Estimated by a model fitted to DFT

{"compound": "Fm-3m CoSi2(111) on P2/c MgWO4(11-1)", "method": "estimated r²SCAN+rVV10", "remark": "this method failed a lab check: work of separation", "interfacial work of separation [J/m^2]": 0.8}
{"compound": "TiIr₃(100)/ZrGeTe₄(010)", "method": "estimated r²SCAN+rVV10", "remark": "this method failed a lab check: work of separation", "interfacial work of separation [J/m^2]": 2.46}
{"compound": "I4/mmm VNi3(001) on Pnma Ca2Sn(100)", "method": "estimated r²SCAN+rVV10", "remark": "this method failed a lab check: work of separation", "interfacial work of separation [J/m^2]": 1.97}
{"compound": "Cu₂O(110)/AgLaOS(102)", "method": "estimated r²SCAN+rVV10", "interfacial work of separation [J/m^2]": 1.6}
{"compound": "Ir(001) on Sn-ended Ti2SnC(0001) (211 MAX structure)", "method": "estimated r²SCAN+rVV10", "remark": "this method has passed no lab check, and failed one on pairs that react", "interfacial work of separation [J/m^2]": 4.27}
{"compound": "LaRu₂(111)/PbI₂(0001) [4H polytype]", "method": "estimated r²SCAN+rVV10", "remark": "this method failed a lab check: work of separation", "interfacial work of separation [J/m^2]": 1.06}
{"compound": "LuRh₂(111)/LaZn(110)", "method": "estimated r²SCAN+rVV10", "interfacial work of separation [J/m^2]": 3.51}
{"compound": "CaZrO₃(001)/BAs(110)", "method": "estimated r²SCAN+rVV10", "interfacial work of separation [J/m^2]": 1.45}